These calculated values have been blurred a little, so none is exact

alpha-Al2O3 (space group R-3c, #167), aluminum vacancy paired with chlorine on the oxygen site; approximate HSE06 hybrid DFT (remark: Cl_O–v_Al can rearrange into a lower defect; v_Al can rearrange into a lower defect); association energy ((Cl_O–V_Al)^• formed from Cl_O^• + V_Al^×, energy cost of separating the pair): 3.24 eV
monoclinic HfO2 (space group P2_1/c, #14), strontium on the hafnium site paired with fluorine on the oxygen site; approximate HSE06 hybrid DFT (remark: the host may rearrange around Sr_Hf(0)); association energy (neutral pair from neutral constituents, energy cost of separating the pair): 5.19 eV
3C-SiC (space group F-43m), Al on Si's site next to B on C's site; approximate HSE06 hybrid DFT (remark: Al_Si(0) may not be converged); association energy (neutral pair from neutral constituents, energy cost of separating the pair): 0.96 eV
β-Ga2O3, sulfur on the oxygen site paired with magnesium on the gallium site; approximate HSE06 hybrid DFT (remark: S_O(+4) may not be converged; the host may rearrange around S_O(+4)); association energy ((Mg_Ga–S_O)^••• formed from Mg_Ga′ + S_O^••••, energy cost of separating the pair): 1.5 eV
HfZrO4 (space group Pc), Ga on Hf's site next to Y on Hf's site, an ordered alloy; approximate HSE06 hybrid DFT (remark: the host may rearrange around Ga_Hf–Y_Hf(0)); association energy ((Ga_Hf–Y_Hf)^× formed from Ga_Hf^× + Y_Hf^×, energy cost of separating the pair): 0.6 eV
hexagonal GaN, nitrogen interstitial paired with germanium on the gallium site; approximate HSE06 hybrid DFT; association energy ((Ge_Ga–N_i)^•• formed from Ge_Ga^• + N_i^•, energy cost of separating the pair): -0.88 eV
diamond cubic Si (space group Fd-3m, #227), substitutional tin atom paired with a substitutional tin atom; approximate HSE06 hybrid DFT; association energy (neutral pair from neutral constituents, energy cost of separating the pair): -0.39 eV
2H-MoS2 (space group P63/mmc), N on S's site next to N on S's site; approximate HSE06 hybrid DFT (remark: N_S–N_S(-2) has its parts in two layers); association energy (Fermi level at the conduction band minimum, energy cost of separating the pair): -0.42 eV
zinc-blende GaAs, gallium vacancy paired with beryllium on the gallium site; approximate HSE06 hybrid DFT (remark: Be_Ga–v_Ga can rearrange into a lower defect; v_Ga can rearrange into a lower defect); association energy ((Be_Ga–V_Ga)′′′′ formed from Be_Ga′ + V_Ga′′′, energy cost of separating the pair): -1.29 eV
wurtzite AlN (space group P6_3mc, #186), carbon on the nitrogen site paired with carbon on the nitrogen site; approximate HSE06 hybrid DFT; association energy ((C_N–C_N)^× formed from C_N^× + C_N^×, energy cost of separating the pair): 0.78 eV